Values estimated by a neural network

ML-DFT-r2SCAN run on Au₃Cr on an a-HfO₂ substrate, with 2 interfacial O atoms per nm² (remark: a learned potential made the glass) finished: work per unit area to separate the interface without relaxation = 2.28 J m⁻²
ML-DFT-r2SCAN run on Ti₂Mn₃Mo (#65) finished: plasma energy = 4.15 eV
ML-DFT-HSE06 run on Rb3Na(O2)4 (I-42m) finished: predicted band gap = 2.62 eV
ML-DFT-r2SCAN run on crystalline Mo₃HfC₄ on an a-HfO₂ substrate (remark: a learned potential made the glass) finished: work per unit area to separate the interface without relaxation = 1.71 J m⁻²
ML-DFT-r2SCAN run on ZrTi₂S₆ (#162), (112̄2)-oriented surface finished: surface energy σ = 0.35 J m⁻²
ML-r2SCAN+rVV10 run on amorphous In18Te27S55 (remark: a learned potential made the glass) finished: density (d) = 4.41 g cm⁻³
ML-r2SCAN+rVV10 run on ML HfS₂ on a PtTe₂ electrode finished: energy per unit area to separate the interface into unrelaxed slabs = 0.27 J m⁻²
ML-r2SCAN+rVV10 run on fcc Ag (111) grown on hexagonal NiSb (101̄0) (remark: this method failed a lab check) finished: work of interfacial separation = 1.54 J m⁻²
ML-r2SCAN+rVV10 run on Bi₈Mo₇Se₁₄S₁₂ (#1) finished: predicted band gap = 0.52 eV
ML-DFT-r2SCAN run on LiMgInO₃ (#44), at a temperature of 300 K finished: isotopically pure κ_ph = 7.5 W/m·K
ML-r2SCAN+rVV10 with HSE06 band edges run on I-4 ZnGa2S4(100) on R-3m Ba2NF(0001) finished: VBO (ZnGa₂S₄ relative to Ba₂NF) = -2.20 eV
ML-DFT-r2SCAN run on BaCo₂Rh (#194) finished: predicted band gap = 0.00 eV
ML-DFT-r2SCAN run on YScCo4H (C2/m) finished: shear modulus G = 43.0 GPa
ML-r2SCAN+rVV10 run on CaZn₂Ga₂P₄ (#166), temperature: 300 finished: isotopically pure average lattice thermal conductivity at room temperature (r2SCAN, BTE) = 8.3 W/m·K
ML-DFT-r2SCAN run on Pd, isolated Al impurity finished: solution energy relative to the elemental solute = -2.68 eV
ML-r2SCAN+U run on BaFe(PO₄)F₂ (#14), (010)-oriented surface finished: surface energy σ = 0.64 J m⁻²